At the ML model of the study of adsorption in HSE06+D4 (starting from r2SCAN's structures) level, Sc3Cu3Bi4(332) surface (I-43d) shows an E_ads of OH (HSE06+D4) of -1.74 eV.
According to ML-RPBE, ScPd3Ge2(11-3) surface (C2/m) has an E_ads of OH (RPBE) of -0.86 eV.
At the ML model of the study of adsorption in HSE06 (starting from r2SCAN+rVV10's structures) level, the (001) surface of C8H8N2OS (P-1) shows a CO adsorption energy (HSE06) of 0.02 eV.
According to ML-RPBE, Zn2FeGa(112) surface (I4/mmm) has a ΔE_H (RPBE) of -0.12 eV.
According to ML-RPBE, V5ZnAl4(113) surface (P4/mmm) has a ΔE_S (RPBE) of -2.60 eV.
According to ML-r2SCAN, Ti2Pb3(110) surface (P4/nmm) has a DFT-r2SCAN adsorption energy of atomic fluorine of -2.08 eV.
According to ML-RPBE, La7Si8P24Rh(01-12) surface (P3m1) has a ΔE_N (RPBE) of -0.11 eV.
According to ML-BEEF-vdW, on RPBE's structures, the (0001) surface of Yb10Ni6Sn10Au9 (P-6) has a ΔE_ads of Cl* (DFT, BEEF-vdW) of -2.10 eV.